Estimated by a model fitted to DFT

We ran ML-estimated HSE06 on K on Ga's site next to Li on Ga's site in cubic GaSb and found that its energy lowering upon pairing, K_Ga(0) + Li_Ga(-2) + h⁺ → K_Ga–Li_Ga(-1) is 0.56 eV.
We ran ML-estimated HSE06 on a complex of Be at a Ti site and a vacant Ti site in rutile TiO2 and found that its binding energy for Be_Ti(-2) + v_Ti(0) → Be_Ti–v_Ti(-2) is 0.4 eV.
We ran ML-HSE06 on the Be_Hf-V_Hf pair in monoclinic HfO2 and found that its charge-conserving binding energy for Be_Hf(0) + v_Hf(0) → Be_Hf–v_Hf(0) is 1.62 eV.
When the nearest-neighbour pair of one Cu atom in an interstitial position and a single N interstitial in α-quartz SiO2 is calculated with estimated HSE06, the binding energy in the neutral charge state is 4.63 eV.
We ran ML-predicted HSE06 on a nearest-neighbor pair of Y substituting for Zr and S at an O site in monoclinic ZrO2 (space group P21/c) and found that its binding energy of the complex formed via S_O(+4) + Y_Zr(-1) → S_O–Y_Zr(+3) is 1.07 eV.
When a nearest-neighbor pair of a V_O vacancy and substitutional W on the Al sublattice in alpha-Al2O3 (space group R-3c) is calculated with surrogate HSE06, the binding energy of the neutral pair is 1.69 eV.
When the nearest-neighbour configuration of an extra Li atom between lattice sites and one Ga atom in place of a host Sn atom in tetragonal SnO is calculated with ML-predicted HSE06, the fixed-charge binding energy for Ga_Sn(-1) + Li_i(+1) → Ga_Sn–Li_i(0) is 0.42 eV.
We ran estimated HSE06 on Se replacing an O atom paired with interstitial O in Si2N2O (space group Cmc21) and found that its binding energy (positive if they attract) (Se_O(+1) + O_i(+1) → Se_O–O_i(+2)) is 2.19 eV.
When the nearest-neighbour configuration of substitutional Sc on the Al site and substitutional O on the La site in rhombohedral LaAlO3 is calculated with ML-estimated HSE06, the binding energy in the neutral charge state is 0.63 eV.
When C on N's site next to Mg on B's site in cubic BN is calculated with ML-estimated HSE06, the pair binding energy at total charge +3 is 1.68 eV.
When Mg substituting for In paired with an extra, interstitial Cr atom in InGaZnO4 (space group P2/m) (an ordered alloy) is calculated with ML-estimated HSE06, the neutral binding energy is 3.08 eV.
We ran ML-HSE06 on an interstitial Cu atom and Sn occupying one C site side by side in 4H-SiC and found that its fixed-charge binding energy (q = +2) is 0.04 eV.
When a Ga_O substitution next to a Be_i interstitial in bixbyite In2O3 (space group Ia-3) is calculated with ML-HSE06, the charge-conserving binding energy for Ga_O(+5) + Be_i(+2) → Ga_O–Be_i(+7) is -2.33 eV.
When one Fe atom in place of a host Zn atom with a single C atom replacing O as its nearest neighbour in zincite (ZnO) is calculated with ML-estimated HSE06, the charge-neutral pair binding energy is 1.22 eV.
We ran surrogate HSE06 on a complex of a Fe atom occupying a Hf site and Zn on the Zr site in Hf0.5Zr0.5O2 in hafnia's polar orthorhombic form, with Hf and Zr in alternate (001) planes and found that its E_B (neutral) is 0.64 eV.
When K at a Si site next to Zn in place of one Hf atom in hafnon, HfSiO4 is calculated with ML-estimated HSE06, the defect-pair binding energy for K_Si(0) + Zn_Hf(-2) → K_Si–Zn_Hf(-2) is 1.71 eV.